Estimates from a network trained on simulations for materials that may not exist:

Calculations on HfK₂O₈P₂Ti in P-1 with ML-r2SCAN+rVV10 and r2SCAN yield a highest polar LO phonon frequency of 1183 cm^-1. Calculations on HMnO₄P in P-1 with ML-r2SCAN+U and HSE06 yield a highest polar LO phonon frequency of 3353 cm^-1. Calculations on H₄MoO in I4 with ML-r2SCAN and r2SCAN+rVV10 yield a highest polar LO phonon frequency of 2426 cm^-1. With ML-r2SCAN+rVV10 and r2SCAN, we obtain for GeLiN in P6₃mc a highest polar LO phonon frequency of 719 cm^-1.